Values estimated by a neural network for possibly hypothetical materials (not calculations):

## tetragonal Cd$_3$BeS$_4$ (I-42m)
ML-r2SCAN meta-GGA results
average linear thermal expansion coefficient at room temperature: 6.0 ppm/K

## orthorhombic Ca$_{11}$InSb$_9$ (Iba2)
ML-r²SCAN+rVV10, quasi-harmonic to first order results
r2SCAN-calculated average linear thermal expansivity at room temperature: 14.9 ppm/K

## orthorhombic Ni$_3$IrCu$_2$ (Fddd)
ML-r²SCAN, quasi-harmonic to first order results
r2SCAN-calculated average linear thermal expansivity at room temperature: 11.3 ppm/K

## tetragonal MnP$_2$ (I4/mmm)
ML-r2SCAN meta-GGA results
average linear thermal expansion coefficient at room temperature: 8.7 ppm/K

## NaP2 (C2/m)
ML-r2SCAN meta-GGA results
average linear thermal expansion coefficient at room temperature: 25.5 ppm/K

## trigonal Hf$_2$(CN$_2$)N$_2$ (P-3m1)
ML-r2SCAN meta-GGA results
average linear thermal expansion coefficient at room temperature: 7.1 ppm/K

## cubic FeCo$_3$ (Pm-3)
ML-r²SCAN, quasi-harmonic to first order results
r2SCAN-calculated average linear thermal expansivity at room temperature: 11.4 ppm/K

## tetragonal NiPd$_4$ (I4/m)
ML-r²SCAN, quasi-harmonic to first order results
r2SCAN-calculated average linear thermal expansivity at room temperature: 13.0 ppm/K

## tetragonal Mn$_4$Zn$_2$CoGe$_2$ (P-4m2)
ML-r2SCAN meta-GGA results
average linear thermal expansion coefficient at room temperature: 17.5 ppm/K

## Mg5Co2 (R-3m)
ML-r²SCAN, quasi-harmonic to first order results
r2SCAN-calculated average linear thermal expansivity at room temperature: 16.7 ppm/K

## cubic Sr$_2$RhTaO$_6$ (Fm-3m)
ML-r²SCAN, quasi-harmonic to first order results
r2SCAN-calculated average linear thermal expansivity at room temperature: 6.6 ppm/K

## orthorhombic Ca$_2$HfSnO$_6$ (Pnma)
ML-r²SCAN, quasi-harmonic to first order results
r2SCAN-calculated average linear thermal expansivity at room temperature: 7.7 ppm/K

## orthorhombic PtBeSi (Pnma)
ML-r²SCAN, quasi-harmonic to first order results
r2SCAN-calculated average linear thermal expansivity at room temperature: 9.3 ppm/K

## RbFrLiFeF6 (F-43m)
ML-r²SCAN, quasi-harmonic to first order results
r2SCAN-calculated average linear thermal expansivity at room temperature: 35.5 ppm/K

## PdPb (P63/mmc)
ML-r²SCAN, quasi-harmonic to first order results
r2SCAN-calculated average linear thermal expansivity at room temperature: 14.6 ppm/K

## rhombohedral Nd$_3$AsS$_3$ (R3c)
ML-r²SCAN, quasi-harmonic to first order results
r2SCAN-calculated average linear thermal expansivity at room temperature: 13.9 ppm/K

## InF3 (P1)
ML-r2SCAN meta-GGA results
average linear thermal expansion coefficient at room temperature: 20.6 ppm/K

## cubic BaFeO$_3$ (Pm-3m)
ML-r²SCAN, quasi-harmonic to first order results
r2SCAN-calculated average linear thermal expansivity at room temperature: 16.8 ppm/K

## V8Mo7WC8 (P2/m)
ML-r2SCAN meta-GGA results
average linear thermal expansion coefficient at room temperature: 5.6 ppm/K

## rhombohedral Al$_{12}$O$_{15}$N$_2$ (R32)
ML-r²SCAN, quasi-harmonic to first order results
r2SCAN-calculated average linear thermal expansivity at room temperature: 5.0 ppm/K

## rhombohedral Pd$_4$Al$_3$Sn (R3)
ML-r²SCAN, quasi-harmonic to first order results
r2SCAN-calculated average linear thermal expansivity at room temperature: 12.5 ppm/K

## tetragonal AlNbO$_4$ (I4$_1$md)
ML-r²SCAN, quasi-harmonic to first order results
r2SCAN-calculated average linear thermal expansivity at room temperature: 6.3 ppm/K

## cubic Er$_3$Cu$_{20}$As$_6$ (Fm-3m)
ML-r²SCAN, quasi-harmonic to first order results
r2SCAN-calculated average linear thermal expansivity at room temperature: 18.4 ppm/K

## orthorhombic ZnSnAsP (I2$_1$2$_1$2$_1$)
ML-r²SCAN, quasi-harmonic to first order results
r2SCAN-calculated average linear thermal expansivity at room temperature: 6.5 ppm/K

## tetragonal Cd$_2$SnGeP$_4$ (I-4)
ML-r²SCAN, quasi-harmonic to first order results
r2SCAN-calculated average linear thermal expansivity at room temperature: 5.7 ppm/K

## trigonal NbGaGe (P3$_2$12)
ML-r²SCAN, quasi-harmonic to first order results
r2SCAN-calculated average linear thermal expansivity at room temperature: 10.2 ppm/K

## Sr2Ru2O7 (Fd-3m)
ML-r2SCAN meta-GGA results
average linear thermal expansion coefficient at room temperature: 8.2 ppm/K

## orthorhombic NaTi$_3$Nb$_2$Ga$_4$N$_2$ (Cmce)
ML-r²SCAN, quasi-harmonic to first order results
r2SCAN-calculated average linear thermal expansivity at room temperature: 9.9 ppm/K

## MgNi3 (R-3m)
ML-r²SCAN, quasi-harmonic to first order results
r2SCAN-calculated average linear thermal expansivity at room temperature: 12.3 ppm/K

## rhombohedral Os$_{11}$RuSi$_{12}$ (R3)
ML-r²SCAN, quasi-harmonic to first order results
r2SCAN-calculated average linear thermal expansivity at room temperature: 3.9 ppm/K

## monoclinic Zr$_8$Ta$_5$In$_4$N$_8$ (P2/c)
ML-r²SCAN, quasi-harmonic to first order results
r2SCAN-calculated average linear thermal expansivity at room temperature: 7.0 ppm/K

## trigonal InGaSeS (P-3m1)
ML-r²SCAN+rVV10 results
average linear thermal expansion coefficient at room temperature: 9.0 ppm/K